Q: What does ML-r2SCAN give for orthorhombic CuNaS3Th (Cmcm, #63)?
A: The mean electron effective mass is 1.14 m_e.

Task: estimate the ML-r2SCAN result for Ba2YTaO6 (Fm-3m).
Answer: mean electron effective mass 0.67 m_e

Q: What does ML-r2SCAN+rVV10 give for triclinic C13H14ClNO7S (P-1, #2)?
A: The mean electron effective mass is 8.7 m_e.

Task: estimate the ML-r2SCAN+U result for LiO6Si2Ti clinopyroxene (C2/c, #15).
Answer: mean electron effective mass 14.3 m_e

Q: What does ML-r2SCAN give for triclinic Al2FrNb3O13Ra2 (P1, #1)?
A: The mean electron effective mass is 3.4 m_e.

Task: estimate the ML-r2SCAN+rVV10 result for Ra3Sr3Te5Se (P-1).
Answer: mean electron effective mass 0.40 m_e

Q: What does ML-r2SCAN+rVV10 give for orthorhombic LiRb2Sb2Y (Ibam, #72)?
A: The mean electron effective mass is 1.24 m_e.

Q: What does ML-r2SCAN give for tetragonal AuCd2GaS4 (I-42m, #121)?
A: The mean electron effective mass is 0.130 m_e.

Q: What does ML-r2SCAN give for trigonal BaCaCr2O8 (P-3m1, #164)?
A: The mean electron effective mass is 3.7 m_e.

Q: What does ML-r2SCAN+rVV10 give for rhombohedral F6O6PdS2Si2 (R-3, #148)?
A: The mean electron effective mass is 32 m_e.

Task: estimate the ML-r2SCAN+rVV10 result for monoclinic H16I4N2O2Se4Sn (P21/c, #14).
Answer: mean electron effective mass 0.49 m_e

Task: estimate the ML-r2SCAN+rVV10 result for Sr12Bi4PN3 (Im-3m).
Answer: mean electron effective mass 0.211 m_e